Estimated by a model fitted to DFT

We ran surrogate DFT-HSE06 on the Ta-Cu pair (Ta_Hf–Cu_i) in monoclinic HfO2 and found that its complex binding energy ((Ta_Hf–Cu_i)[+] formed from Ta_Hf[0] + Cu_i[+], positive if bound) is 0.34 eV.
When the S-Te pair (S_C–Te_Si) in 4H-SiC (P6_3mc, #186) is calculated with ML-DFT-HSE06, the complex binding energy ((S_C–Te_Si)[4+] formed from S_C[2+] + Te_Si[2+], positive if bound) is -2.41 eV.